Cr2Mn2SiB4 in Immm by ML-r²SCAN → formation enthalpy -0.35 eV atom⁻¹
PbZr0.75Ti0.25O3/CaZrO3 interface, coherently strained to (001)-oriented KNbO3 by an ML model of a dielectric-dependent hybrid with spin–orbit coupling (remark: this method failed a lab check) → valence band offset Ev(PbZr0.75Ti0.25O3) − Ev(CaZrO3) 1.33 eV
orthorhombic Pt12LaB6 in #36 by ML-r²SCAN → estimated Eg 0.00 eV
orthorhombic ReCsO3 in #62 by ML-r²SCAN → valence-band hole effective mass 6.9 m_0